Machine-learning estimates, not calculations

formula & space group & system & functional & energy barrier for diffusion (excluding formation) [eV] \\
\hline
Si & Fd-3m & interstitial lanthanum diffusion, diamond-cubic, charge +1 & ML-estimated r2SCAN & 1.5 \\